In place of calculations or measurements, all entries below give a machine-learned model's estimate of what the named method would yield. Some random noise has been added.

The short answer is that the estimated r2SCAN segregation energy (negative when the best interface site is more stable than a site inside the semiconductor) for one Mo atom in an interstitial position at the Ge(001) face beneath a layer of Au2Ga (remark: an idealized interface) is -2.6 eV.
For the pair binding strength (energy by which the neutral pair lies below its separate neutral constituents) for the N_Si substitutional defect paired with substitutional Zn on the Si site at nearest-neighbour distance in silicon, the estimated HSE06 value is 2.34 eV.
Our estimated r2SCAN estimate of the interfacial segregation energy for an interstitial Zn atom at the Si(001) face beneath a layer of Ta2Si (CuAl2 type) (remark: an idealized interface) is -1.7 eV.
Our estimated r2SCAN+rVV10 estimate of the relaxed separation work (lower of the values for leaving the impurity on the film or on the substrate) for Pt(001) in contact with PtCoO2(11-20) (delafossite structure) across an interface containing Ti at a coverage of 0.82 ML (remark: this method has passed no lab check, and failed one on pairs that react) is 4.7 J/m2.
What does estimated HSE06 give for the pair binding energy of a complex of the C_Si substitutional defect and the Pt interstitial at nearest-neighbour separation in ZrSiO4 (I41/amd) (remark: all defects neutral)? 2.6 eV.
Estimated r2SCAN+rVV10 predicts the work of separation after relaxation for Ni(111) in contact with Hf-ended orthorhombic perovskite-type SrHfO3(010) across an interface containing 6.0e14 Si atoms per square centimetre (remark: this method failed a lab check: a work of adhesion's change between two substrates) to be about 1.25 J/m².
Turning to germanium containing one N atom in an interstitial position and substitutional Ti on the Ge site as nearest neighbours (remark: all defects neutral), the estimated HSE06 defect-defect binding energy amounts to about 2.29 eV.
Note that the estimated r2SCAN+rVV10 relaxed work of separation for the In(101)/Sr-ended SrMoO3(001) (cubic perovskite structure) boundary decorated with N at a dose of 3.8e14 cm^-2 (remark: this method has passed no lab check, and failed one on pairs that react) is 1.1 J/m².
For the NiAl(110)/SrO-ended cubic perovskite-type SrTiO3(001) stack with N at 7.7 atoms per nm² between the layers (remark: not checked against measurements), estimated r2SCAN gives the interfacial work of separation (both surfaces relaxed, impurity retained by the one that binds it more strongly) as about 0.5 J/m².
In estimated HSE06, the pairing energy (isolated neutral defects minus neutral pair, positive if bound) associated with the nearest-neighbour pair of interstitial Mn and a single Fe interstitial in HfZrO4 (Pc) is 0.7 eV.
Estimated HSE06 puts the neutral-pair binding energy for the nearest-neighbour configuration of Nb at an interstitial site and interstitial Pd in ZnS at 1.6 eV.
For reference, the estimated r2SCAN dopant segregation energy (best interface site relative to the semiconductor interior, negative if the interface is preferred) for an interface between CaSi (CrB type) and SiGe(001) containing a substitutional N atom (remark: an idealized interface) is -1.4 eV.
Estimated neutral-pair binding energy for CdTe (F-43m) with the Zr_i defect sitting right next to F at an interstitial site (estimated HSE06): 2.69 eV.
The estimated r2SCAN prediction for the segregation energy (energy change on moving the dopant from inside the semiconductor to its most stable interface site) of a substitutional Zn atom at the junction of Y5Ge3 (Mn5Si3 type) and Si(111) (remark: an idealized interface) is -2.15 eV.
According to estimated r2SCAN+rVV10, the relaxed film-substrate work of separation for the Sn(100)/C-ended tungsten carbide-type WC(0001) stack with S at a dose of 1.3e15 cm^-2 between the layers (remark: this method has passed no lab check, and failed one on pairs that react) equals about 0.56 J/m2.
